# Output of a DFT surrogate for known or invented materials

With ML-r²SCAN+rVV10 with HSE06 band edges, we obtain for the indium oxide (110)/silver gallium sulfide (101) interface a valence band offset of the film with respect to the substrate of -1.76 eV.
Calculations on orthorhombic SnCo7In22AlDy7 [#62] with ML-r²SCAN yield a shear modulus G of 46.5 GPa.
Calculations on tetragonal Ni2LiSi2 [#139] with ML-r²SCAN yield a heat of formation of -0.42 eV atom⁻¹.
With ML-PBEsol+SOC, we obtain for LiBa2AlSi2 [P-4m2] an electrical resistivity at 300 K of 98 uOhm cm.
With ML-r²SCAN, we obtain for a dilute Nb solute in Au [Fm-3m] a ΔH_sol (elemental solute reference) of 0.14 eV.
With ML-r²SCAN, we obtain for trigonal Al2V6N [#164] a shear modulus G of 80 GPa.
Calculations on melt-quenched amorphous silicon-tellurium-selenium-sulfur (14 at.% Si, 41 at.% Te, 31 at.% Se and 14 at.% S) with ML-r²SCAN+D3 (remark: a learned potential made the glass) yield a per-atom formation energy of -0.14 eV atom⁻¹.
Calculations on cubic Zn3Ra4O7 [#217] with ML-r²SCAN+U yield an estimated VBM–CBM gap of 2.16 eV.
With ML-HSE06+SOC, we obtain for the In0.4375Al0.5625As0.625P0.375/Al0.25Ga0.75P interface, (001) orientation, at the in-plane lattice constant of AlP (remark: this method failed a lab check) a valence band offset of the first layer with respect to the second layer of 0.44 eV.
With ML-HSE06+SOC, we obtain for the ZnS0.5625Se0.4375/In0.0625Al0.3125Ga0.625P interface, (110) orientation, at the in-plane lattice constant of GaAs (remark: this method failed a lab check) a conduction band offset of the second layer with respect to the first layer of 0.19 eV.
Calculations on a vanadium-for-Bi substitution in rhombohedral BiAgSe2 [#166] with ML-r²SCAN with HSE06 band edges (remark: further charges may be stable) yield an E(-1/0) - E_VBM of 0.33 eV.
With ML-r²SCAN+U, we obtain for monoclinic FeAsO4 [#14] (at 300 K) a κ_lat without phonon-isotope scattering of 4.1 W/(m·K).
With ML-r²SCAN+rVV10 with HSE06 band edges, we obtain for Sb on Te's site in GaGeTe [R-3m] (in the growth that favours it most) (remark: further charges may be stable) an energy of defect formation with the Fermi level at the gap centre of 0.19 eV.
Calculations on V3Pd on a N-terminated diamond(111) substrate with ML-r²SCAN with HSE06 band edges (remark: this method failed a lab check) yield an Ec − EF at the interface of 1.77 eV.
Calculations on orthorhombic Rh2MgCa6 [#71] with ML-r²SCAN yield an estimated VBM–CBM gap of 0.00 eV.
Calculations on amorphous In62Zr27Al11 oxynitride with 72% N with ML-r²SCAN+rVV10 (remark: a learned potential made the glass) yield an energy of formation ΔEf of -1.27 eV atom⁻¹.